{"formula": "Os(0001)–Nb₂C(0001) interface", "xc": "ML-r2SCAN+rVV10", "remark": "this method failed a lab check", "interface separation energy [J/m^2]": 6.15}
{"formula": "AgMg(110) on NbSi2(0001) (C40 structure)", "xc": "ML-r2SCAN+rVV10", "remark": "this method failed a lab check", "interface separation energy [J/m^2]": 2.28}
{"formula": "Ir(111)–Mo₂N(001) interface", "xc": "ML-r2SCAN+rVV10", "remark": "this method failed a lab check", "interface separation energy [J/m^2]": 4.25}
{"formula": "Ni(001) on WSi2(101) (molybdenum disilicide structure)", "xc": "ML-r2SCAN+rVV10", "remark": "this method failed a lab check", "interface separation energy [J/m^2]": 4.51}